Approximate values: calculated results with some random noise added.

The approximate r2SCAN+rVV10 number for the work of separation of niobium diarsenide (20-1) on a tantalum(110) substrate is 5.0 J/m2.
Approximate r2SCAN+rVV10 with HSE06 band edges puts the CBM of phosphorene relative to BiI3 for phosphorene/bismuth triiodide bilayer at about 0.97 eV.
Approximate r2SCAN+rVV10 with HSE06 band edges predicts the CBM of WSi2N4 relative to WSeS for WSi2N4/tungsten sulfoselenide bilayer to be 0.9 eV.
With approximate hybrid DFT (HSE06), the binding energy for neutral defects (positive means attraction) for Ga_Hf–La_Zr in HfZrO4 (HZO) (Pc, ordered alloy structure) (remark: the host may rearrange around Ga_Hf–La_Zr(0)) is about 1.21 eV.
Method: approximate hybrid DFT (HSE06); property: bulk-to-interface segregation energy ΔE_seg (Si0.5Ge0.5 bulk reference); structure: Ga in place of Ge or Si at the interface of Si0.5Ge0.5 on Si(110) (1.19×10¹⁴ per cm²) (remark: the alloy is an ordered stand-in); value: 0.03 eV.
We consider O in place of As or P at the interface of In0.5Ga0.5As on InP(001) (0.72×10¹⁴ per cm²), for which the approximate DFT (r2SCAN) bulk-to-interface segregation energy ΔE_seg (InP bulk reference) is about -0.10 eV.
In the case of Al_Si–O_C in 4H-silicon carbide, the trap level Et − Ev (+1/0) from approximate hybrid DFT (HSE06) is about 2.33 eV.
We consider Li_i migration in Cu2O (dicopper oxide) (Pn-3m, cuprite, q=+1), for which the approximate hybrid DFT (HSE06) barrier to long-range migration in three dimensions is 0.3 eV.
With exchange and correlation described by approximate r2SCAN+rVV10 with HSE06 band edges, the CBM of GaSb relative to Rh2S3 for F-43m GaSb(100) on Pbcn Rh2S3(100) is 0.55 eV.
Approximate HSE06+SOC puts the CBM of In0.4375Al0.5625As0.1875Sb0.8125 relative to InAs for the indium arsenide/In0.4375Al0.5625As0.1875Sb0.8125 heterojunction (substrate: GaSb(110)) at about 0.96 eV.
